Surrogate-model predictions

Task: estimate the ML-estimated r2SCAN+rVV10 result for Ce(001) on top of TaC(001) (remark: this method has passed no lab check, and failed one on pairs that react).
Answer: interfacial work of separation 2.43 J m-2

Task: estimate the ML-estimated r2SCAN+rVV10 result for Cmcm TaB(001) on P63/mmc MoSe2(0001) (remark: this method failed a lab check: work of separation).
Answer: interfacial work of separation 1.03 J m-2

Task: estimate the ML-estimated r2SCAN+rVV10 result for P63mc Ru7B3(10-10) on I41md NbAs(103).
Answer: interfacial work of separation 3.08 J m-2

Task: estimate the ML-estimated r2SCAN+rVV10 result for orthorhombic CaTi₂O₄(001) on tetragonal In(101).
Answer: interfacial work of separation 1.27 J m-2

Q: What does ML-estimated r2SCAN+rVV10 give for cubic AlP(110) on orthorhombic SrSnO₃(001)?
A: The interfacial work of separation is 2.15 J m-2.

Task: estimate the ML-estimated r2SCAN+rVV10 result for tetragonal Gd₂BiO₂(101) on hexagonal Ti₂GaN(0001).
Answer: interfacial work of separation 2.82 J m-2

Task: estimate the ML-estimated r2SCAN+rVV10 result for hexagonal Ru(0001) on hexagonal Li₃N(10-10) (remark: this method failed a lab check: work of separation).
Answer: interfacial work of separation 1.61 J m-2

Q: What does ML-estimated r2SCAN+rVV10 give for cubic TaC(100) on tetragonal WB(001)?
A: The interfacial work of separation is 3.82 J m-2.

Q: What does ML-estimated r2SCAN+rVV10 give for orthorhombic PtGe₂(110) on TiSi₂(010) (Fddd)?
A: The interfacial work of separation is 2.13 J m-2.

Task: estimate the ML-estimated r2SCAN+rVV10 result for tetragonal SrCu₂O₂(100) on orthorhombic GdGaO₃(110).
Answer: interfacial work of separation 1.68 J m-2

Q: What does ML-estimated r2SCAN+rVV10 give for hexagonal Ti₂GaN(0001) on cubic Al(110)?
A: The interfacial work of separation is 3.71 J m-2.

Q: What does ML-estimated r2SCAN+rVV10 give for P42/mnm RuO2(100) on F-43m NbRuSb(110) (remark: this method failed a lab check: work of separation)?
A: The interfacial work of separation is 3.21 J m-2.

Task: estimate the ML-estimated r2SCAN+rVV10 result for P-3m1 TiS2(0001) on I4/mmm K2MgH4(001).
Answer: interfacial work of separation 0.39 J m-2

Q: What does ML-estimated r2SCAN+rVV10 give for Ta(110) on top of Nb₂C(0001) (remark: this method has passed no lab check, and failed one on pairs that react)?
A: The interfacial work of separation is 5.44 J m-2.

Task: estimate the ML-estimated r2SCAN+rVV10 result for GaSe(0001) (P-6m2) on trigonal Ag₂BaS₂(0001).
Answer: interfacial work of separation 0.4 J m-2

Task: estimate the ML-estimated r2SCAN+rVV10 result for rhombohedral PtCoO₂(11-20) on trigonal Ag₂F(10-10).
Answer: interfacial work of separation 1.64 J m-2

Q: What does ML-estimated r2SCAN+rVV10 give for hexagonal WS₂(0001) on monoclinic BaBiO₃(001)?
A: The interfacial work of separation is 0.29 J m-2.

Q: What does ML-estimated r2SCAN+rVV10 give for cubic PbTe(110) on tetragonal Ca₄Bi₂O(001)?
A: The interfacial work of separation is 0.49 J m-2.

Task: estimate the ML-estimated r2SCAN+rVV10 result for Cu(001) on top of tungsten carbide-type TaN(10−10) (remark: this method has passed no lab check, and failed one on pairs that react).
Answer: interfacial work of separation 2.13 J m-2

Q: What does ML-estimated r2SCAN+rVV10 give for tetragonal Nb₄N₅(100) on hexagonal Nb₄AlC₃(0001)?
A: The interfacial work of separation is 3.48 J m-2.

Task: estimate the ML-estimated r2SCAN+rVV10 result for monoclinic Cu₆Sn₅(110) on cubic AlAs(100) (remark: this method failed a lab check: work of separation).
Answer: interfacial work of separation 1.56 J m-2

Task: estimate the ML-estimated r2SCAN+rVV10 result for P4/mmm BaNb4O6(100) on Im-3m Nb(110).
Answer: interfacial work of separation 3.32 J m-2

Task: estimate the ML-estimated r2SCAN+rVV10 result for Imm2 Cu2SnTe3(121) on I4/mcm Ta5Si3(101).
Answer: interfacial work of separation 2.84 J m-2

Task: estimate the ML-estimated r2SCAN+rVV10 result for hexagonal NbSe₂(0001) on tetragonal AgAlSe₂(101) (remark: this method failed a lab check: work of separation).
Answer: interfacial work of separation 0.33 J m-2

Q: What does ML-estimated r2SCAN+rVV10 give for trigonal Ta₂N(10-10) on orthorhombic DyCl₃(001) (remark: this method failed a lab check: work of separation)?
A: The interfacial work of separation is 1.13 J m-2.

Task: estimate the ML-estimated r2SCAN+rVV10 result for CuAu(101) on top of Nb₂C(0001) (remark: this method has passed no lab check, and failed one on pairs that react).
Answer: interfacial work of separation 3.97 J m-2

Q: What does ML-estimated r2SCAN+rVV10 give for Pbcn AlTaO4(010) on P213 OsSi(110)?
A: The interfacial work of separation is 1.48 J m-2.

Task: estimate the ML-estimated r2SCAN+rVV10 result for Cmcm TiSi2(001) on Fd-3m C(100) (remark: this method failed a lab check: work of separation).
Answer: interfacial work of separation 4.65 J m-2

Q: What does ML-estimated r2SCAN+rVV10 give for cubic TbZn(111) on GaSe(0001) (P-6m2) (remark: this method failed a lab check: work of separation)?
A: The interfacial work of separation is 1.84 J m-2.

Task: estimate the ML-estimated r2SCAN+rVV10 result for trigonal IrGe₄(0001) on hexagonal Ni₃N(0001).
Answer: interfacial work of separation 3.51 J m-2

Q: What does ML-estimated r2SCAN+rVV10 give for Pm-3m SrMnO3(100) on P3121 BaZnO2(01-12)?
A: The interfacial work of separation is 1.91 J m-2.

Task: estimate the ML-estimated r2SCAN+rVV10 result for cubic KH(100) on trigonal CaCd₂Sb₂(0001).
Answer: interfacial work of separation 0.74 J m-2